Learned estimates of DFT results for known or invented materials.

tetragonal Ba4La2Bi3O2 (I4/mmm) / ML-r²SCAN+rVV10 / DOS at EF with SOC 0.369 per eV per atom
cubic ScV2Al20 (Fd-3m) / ML-r2SCAN meta-GGA / solar absorptance αs (opaque) 28.5 %
Sr3AgSn3Te9Au2 (P-1) / ML-r²SCAN+rVV10 / formation energy with SOC -0.71 eV/atom
trigonal RbSnInTe3 (P3m1) / ML-r²SCAN+rVV10 / ρ_calc 5.52 g cm⁻³
tetragonal zinc chromate (ZnCrO4) (I4_1/amd) / ML-r2SCAN meta-GGA / electron polaron binding energy 172 meV
MgTiNbSi2AgAs3 (P4/nmm) / ML-r2SCAN meta-GGA / C66 90.3 GPa
monoclinic La4Mg3Ir2 (P2/m) / ML-r2SCAN meta-GGA / plasma frequency along the direction where it is lowest 2.37 eV
MgGa2O4(001)–Ga(010) interface / ML-r²SCAN+rVV10 / interface distance d_int 2.37 Å
Pm-3m ScAl3(100) on R-3 CaSnO3(01-12) / ML-r²SCAN+rVV10 with HSE06 band edges (remark: this method failed a lab check) / p-SBH 4.31 eV
AgCuIn2Te4 (I-42m), at 300 K / ML-r²SCAN+rVV10 / isochoric heat capacity per unit volume 1.28 MJ/(m³ K)
orthorhombic Ba2Pd5Cu5 (C222) / ML-r2SCAN meta-GGA / interband contribution to ε2 at 0.75 eV 20.6
K2Ba2Ga2TeSeO12 (P-1) / ML-r²SCAN shifted to the HSE06 gap / lowest photon energy with direct absorption coefficient α_dir ≥ 10 μm⁻¹ 5.32 eV
tetragonal V3S2 (I4/mmm) / ML-r²SCAN+rVV10 / DOS at EF with SOC 0.490 per eV per atom
CoTeO2 (P21/m) / ML-r²SCAN+rVV10 / vibrational Helmholtz free energy at 50 K 52.5 meV per atom
Mg2In2Te5 (P-3m1) / ML-r²SCAN and r²SCAN+rVV10 / optical polarizability 49.2 Å³ per formula unit
monoclinic Mg2LaYGa2O8 (P2_1/m) / ML-HSE06 hybrid DFT / estimated direct gap Eg^dir 5.23 eV